Estimates for ideal, clean interfaces

{"formula": "film of TiRe(100) on NbGa3(101)", "xc": "ML-r²SCAN+rVV10", "work of separation [J/m²]": 4.9}
{"formula": "W(110)–Ti-terminated Ti2SC(0001) interface", "xc": "ML-r²SCAN+rVV10", "remark": "this method has passed no lab check, and failed one on pairs that react", "work of separation [J/m²]": 5}
{"formula": "film of NdHg(111) on Nb3B4(001)", "xc": "ML-r²SCAN+rVV10", "work of separation [J/m²]": 2.8}
{"formula": "P6/mmm YCu5(11-21) on Pm-3m HoRh(111)", "xc": "ML-r²SCAN+rVV10", "work of separation [J/m²]": 3.2}
{"formula": "film of MgPd(110) on Ni3P(100)", "xc": "ML-r²SCAN+rVV10", "work of separation [J/m²]": 2.8}
{"formula": "film of Ir3Si(101) on ZrRu(110)", "xc": "ML-r²SCAN+rVV10", "work of separation [J/m²]": 4.9}
{"formula": "film of TaSi2(10-10) on LaRh2(110)", "xc": "ML-r²SCAN+rVV10", "work of separation [J/m²]": 4.4}
{"formula": "P-3m1 Co2AlSi2(0001) on F-43m GaP(111)A", "xc": "ML-r²SCAN+rVV10", "remark": "this method failed a lab check: work of separation", "work of separation [J/m²]": 1.7}
{"formula": "film of CoSn(0001) on In(101)", "xc": "ML-r²SCAN+rVV10", "work of separation [J/m²]": 2.4}
{"formula": "film of PtSi(101) on Ir3Si(110)", "xc": "ML-r²SCAN+rVV10", "work of separation [J/m²]": 4.3}
{"formula": "Ta(110)–MoO3(100) interface", "xc": "ML-r²SCAN+rVV10", "remark": "this method failed a lab check: a work of adhesion's change between two substrates", "work of separation [J/m²]": 3.4}
{"formula": "film of SrHg(110) on CuInS2(103)", "xc": "ML-r²SCAN+rVV10", "remark": "this method failed a lab check: work of separation", "work of separation [J/m²]": 1.9}